Surrogate-model predictions

monoclinic HfO2 (space group P21/c), B on Hf's site next to Ta on Hf's site | surrogate HSE06 | binding energy Eb for B_Hf[-1] + Ta_Hf[-1] ⇌ (B_Hf-Ta_Hf)[-2] (positive = bound): 0.43 eV